Machine-learning estimates, not calculations

When the Al_Si–Te_C complex in 4H-silicon carbide is calculated with ML-estimated HSE, the binding energy of the complex (positive if bound) for Al_Si⁻ + Te_C⁰ -> (Al_Si–Te_C)⁻ is 0.43 eV.

When the Ba_Hf–K_i complex in monoclinic hafnia (P2_1/c) is calculated with ML-predicted HSE, the binding energy of the complex (positive if bound) for neutral defects is 4.52 eV.